Surrogate-model predictions (not first-principles results):

We ran ML-r2SCAN with HSE06's shift on amorphous Sb59Se30Te8S3 (remark: a learned potential made the glass; this method failed a lab check) and found that its estimated Tauc gap is 0.51 eV.
When a-(Al2O3)0.802(Ga2O3)0.085(WO3)0.113 is calculated with ML-r2SCAN with HSE06's shift (remark: a learned potential made the glass; this method failed a lab check), the estimated Tauc gap is 4.66 eV.
We ran ML-r2SCAN with HSE06's shift on La45Ni20Sb35 metallic glass (remark: a learned potential made the glass; this method failed a lab check) and found that its estimated Tauc gap is 1.98 eV.
We ran ML-r2SCAN with HSE06's shift on a-Nb8Ge7Se85 (remark: a learned potential made the glass; this method failed a lab check) and found that its estimated Tauc gap is 1.43 eV.
When amorphous Ta48Ti28La24 oxide is calculated with ML-r2SCAN with HSE06's shift (remark: a learned potential made the glass; this method failed a lab check), the estimated Tauc gap is 4.45 eV.
When a-(Nb2O5)0.722(La2O3)0.13(TiO2)0.148 is calculated with ML-r2SCAN with HSE06's shift (remark: a learned potential made the glass; this method failed a lab check), the estimated Tauc gap is 4.23 eV.
When amorphous Zr36Cu33Nb31 oxide is calculated with ML-r2SCAN with HSE06's shift (remark: a learned potential made the glass; this method failed a lab check), the estimated Tauc gap is 4.00 eV.
When amorphous Si47N24Al17Ga12 oxide is calculated with ML-r2SCAN with HSE06's shift (remark: a learned potential made the glass; this method failed a lab check), the estimated Tauc gap is 5.19 eV.
When a-As18Se45S37 is calculated with ML-r2SCAN with HSE06's shift (remark: a learned potential made the glass; this method failed a lab check), the estimated Tauc gap is 1.74 eV.
We ran ML-r2SCAN with HSE06's shift on amorphous Sb34Sn15Se51 (remark: a learned potential made the glass; this method failed a lab check) and found that its estimated Tauc gap is 0.82 eV.
When a-Ga31Sb32Se37 is calculated with ML-r2SCAN with HSE06's shift (remark: a learned potential made the glass; this method failed a lab check), the estimated Tauc gap is 0.72 eV.
When amorphous Zr44Nb36Hf20 oxide is calculated with ML-r2SCAN with HSE06's shift (remark: a learned potential made the glass; this method failed a lab check), the estimated Tauc gap is 4.37 eV.